Surrogate-model predictions

Td-WTe2 (001) on a cubic ZnSe2 (110) substrate
functional: ML-r2SCAN+rVV10
remark: this method failed a lab check: work of separation
work of separation: 0.32 J/m²